{"formula": "RbSc3F10", "sg": "Fm-3m", "xc": "ML-HSE06", "electronic dielectric constant": 2.3}
{"formula": "Pb2HfS4", "sg": "Pbam", "xc": "ML-r2SCAN", "r2SCAN high-frequency relative permittivity": 8}